# Output of a DFT surrogate for possibly hypothetical materials (not calculations)

Task: estimate the ML-r2SCAN meta-GGA result for the Pt host with Pb solute at T = 700 K.
Answer: ΔG_seg (bulk → GB) -0.56 eV

Task: estimate the ML-r2SCAN meta-GGA result for Re in Cu at 500 K.
Answer: ΔG_seg (bulk → GB) -0.26 eV

Task: estimate the ML-r2SCAN meta-GGA result for the Al host with Ga solute at T = 850 K.
Answer: ΔG_seg (bulk → GB) -0.24 eV

Task: estimate the ML-r2SCAN meta-GGA result for the Ta host with Ru solute at T = 650 K.
Answer: ΔG_seg (bulk → GB) -0.43 eV

Task: estimate the ML-r2SCAN meta-GGA result for the Mo host with Mg solute at T = 500 K.
Answer: ΔG_seg (bulk → GB) -0.54 eV

Task: estimate the ML-r2SCAN meta-GGA result for the Ti host with V solute at T = 650 K.
Answer: ΔG_seg (bulk → GB) -0.24 eV

Task: estimate the ML-r2SCAN meta-GGA result for the Pd host with La solute at T = 600 K.
Answer: ΔG_seg (bulk → GB) -0.94 eV

Q: What does ML-r2SCAN meta-GGA give for the Ti host with Be solute at T = 900 K?
A: The ΔG_seg (bulk → GB) is -0.38 eV.

Q: What does ML-r2SCAN meta-GGA give for the Al host with Nb solute at T = 900 K?
A: The ΔG_seg (bulk → GB) is -0.36 eV.

Q: What does ML-r2SCAN meta-GGA give for the Cu host with N solute at T = 400 K?
A: The ΔG_seg (bulk → GB) is -0.68 eV.

Task: estimate the ML-r2SCAN meta-GGA result for the Pd host with W solute at T = 850 K.
Answer: ΔG_seg (bulk → GB) -0.14 eV

Q: What does ML-r2SCAN meta-GGA give for the Ta host with N solute at T = 650 K?
A: The ΔG_seg (bulk → GB) is -1.28 eV.